Machine-learning estimates for possibly hypothetical materials (not simulated directly):

amorphous Ga13Sb9Se70S8; an ML model of a learned potential; density 4.43 g/cm^3